Surrogate-model predictions

* bixbyite In2O3 (Ia-3), (Te_O + I_O) complex: surrogate HSE06 hybrid DFT E_b (isolated defects minus complex) for (I_O-Te_O)^5+ formed from I_O^+ + Te_O^4+ -0.72 eV
* cubic BAs (F-43m), (Se_As + Ga_B) complex: estimated HSE06 hybrid DFT E_b (isolated defects minus complex) for (Ga_B-Se_As)^- formed from Ga_B^0 + Se_As^- 0.32 eV
* CoSi2 (Fm-3m), Cr migration by the vacancy mechanism, fluorite-type, on Si's site, paired with a vacancy of Si: estimated r2SCAN meta-GGA migration barrier 1.81 eV
* HfSiO4 (I41/amd), (Nb_Si + Be_Hf) complex: surrogate HSE06 hybrid DFT (remark: shallow levels aren't counted) (-/2-) charge transition level below the CBM 1.88 eV
* wurtzite AlN (P63mc), Re on Al's site next to S on N's site: ML-estimated HSE06 hybrid DFT E_b (isolated defects minus complex) for (Re_Al-S_N)^- formed from Re_Al^- + S_N^0 1.32 eV
* TiC (Fm-3m), titanium-vacancy-assisted migration of titanium-site oxygen, rock-salt: surrogate r2SCAN meta-GGA migration barrier 5.23 eV
* GeO2 (P3121), antimony interstitial migration, α-quartz, 1- charge state: ML-predicted HSE06 hybrid DFT migration barrier 1.16 eV
* diamond-cubic Ge, (N_i + V_Ge) complex: surrogate HSE06 hybrid DFT E_b (isolated defects minus complex) for (V_Ge-N_i)^+ formed from V_Ge^0 + N_i^+ 2.08 eV
* cubic Y2O3 (Ia-3), Be on Y's site next to N on O's site: ML-estimated HSE06 hybrid DFT E_b (isolated defects minus complex) for (Be_Y-N_O)^- formed from Be_Y^- + N_O^0 0.6 eV
* rutile SnO2 (P42/mnm), Fe on Sn's site next to K on Sn's site: ML-HSE06 hybrid DFT E_b (isolated defects minus complex) for n-type limit, E_F = E_c 0.34 eV
* rhombohedral AlLaO3, (Ni_i + Y_Al) complex: surrogate HSE06 hybrid DFT E_b (isolated defects minus complex) for (Y_Al-Ni_i)^3+ formed from Y_Al^0 + Ni_i^3+ 0.22 eV
* 4H-SiC, (S_C + Mg_Si) complex: surrogate HSE06 hybrid DFT (remark: shallow levels aren't counted) (+/0) charge transition level above the VBM 0.34 eV
* zinc blende InP (F-43m), (Ga_P + C_P) complex: ML-predicted HSE06 hybrid DFT (remark: shallow levels aren't counted) (-/2-) charge transition level above the VBM 1.16 eV
* AlAs (F-43m), Pd migration by the interstitial mechanism, zinc-blende, charge 0: ML-estimated r2SCAN meta-GGA migration barrier 0.44 eV
* alpha-BeO, (Ti_Be + B_Be) complex: surrogate HSE06 hybrid DFT E_b (isolated defects minus complex) for neutral pair from neutral constituents 1.27 eV
* monoclinic ZrO2, (In_Zr + Be_Zr) complex: ML-estimated HSE06 hybrid DFT E_b (isolated defects minus complex) for (Be_Zr-In_Zr)^2+ formed from Be_Zr^+ + In_Zr^+ 1.06 eV
* zincite (ZnO), (H_i + Ta_Zn) complex: ML-estimated HSE06 hybrid DFT E_b (isolated defects minus complex) for (Ta_Zn-H_i)^4+ formed from Ta_Zn^3+ + H_i^+ -1.25 eV
* β-Si3N4, (Fe_i + In_Si) complex: estimated HSE06 hybrid DFT E_b (isolated defects minus complex) for (In_Si-Fe_i)^- formed from In_Si^- + Fe_i^0 0.24 eV
* HfO2 (Pca21), Mg on Hf's site next to Re on Hf's site: surrogate HSE06 hybrid DFT E_b (isolated defects minus complex) for (Mg_Hf-Re_Hf)^6- formed from Mg_Hf^2- + Re_Hf^4- -1.07 eV
* h-BN (P63/mmc), (O_N + La_B) complex: ML-estimated HSE06 hybrid DFT (remark: shallow levels aren't counted) (2+/+) charge transition level below the CBM 5.5 eV
* cubic GaP, (Sr_Ga + Cd_Ga) complex: ML-estimated HSE06 hybrid DFT E_b (isolated defects minus complex) for (Cd_Ga-Sr_Ga)^0 formed from Cd_Ga^- + Sr_Ga^+ 0.45 eV
* ZnSe (F-43m), platinum interstitial migration, zinc-blende, 2+ charge state: ML-estimated r2SCAN meta-GGA migration barrier 0.77 eV
* InGaZnO4 (P2/m), Ag on In's site next to Li on Zn's site, an ordered alloy: surrogate HSE06 hybrid DFT (remark: shallow levels aren't counted) (+/0) charge transition level above the VBM 0.32 eV
* alpha-quartz SiO2, (Te_O + S_O) complex: ML-predicted HSE06 hybrid DFT (remark: shallow levels aren't counted) (+/0) charge transition level above the VBM 2.4 eV
* 2H-WSe2 (P63/mmc), (V_Se + Mg_W) complex: estimated HSE06 hybrid DFT (remark: shallow levels aren't counted) (-/2-) charge transition level above the VBM 1.03 eV
* α-GaN, (Na_Ga + Al_Ga) complex: estimated HSE06 hybrid DFT (remark: shallow levels aren't counted) (0/-) charge transition level below the CBM 2.61 eV
* corundum (Al2O3), (Sc_Al + C_O) complex: ML-HSE06 hybrid DFT (remark: shallow levels aren't counted) (4+/3+) charge transition level above the VBM 1.57 eV
* CuAu-type GaInAs2, (Zn_In + Fe_Ga) complex, atomically ordered alloy: ML-HSE06 hybrid DFT (remark: shallow levels aren't counted) (0/-) charge transition level above the VBM 0.14 eV
* molybdenite (MoS2) (P63/mmc), (V_S + Y_Mo) complex: surrogate HSE06 hybrid DFT E_b (isolated defects minus complex) for (Y_Mo-V_S)^2- formed from Y_Mo^2- + V_S^0 0.67 eV
* HfZrO4 (Pc), Mn on Zr's site next to interstitial F, an ordered alloy: ML-HSE06 hybrid DFT E_b (isolated defects minus complex) for neutral pair from neutral constituents 0.63 eV
* diamond cubic Si, (S_Si + Pd_Si) complex: estimated HSE06 hybrid DFT E_b (isolated defects minus complex) for (Pd_Si-S_Si)^+ formed from Pd_Si^0 + S_Si^+ 1.54 eV
* β-Ga2O3 (C2/m), Mg on Ga's site next to interstitial C: estimated HSE06 hybrid DFT E_b (isolated defects minus complex) for (Mg_Ga-C_i)^2+ formed from Mg_Ga^0 + C_i^2+ 0.75 eV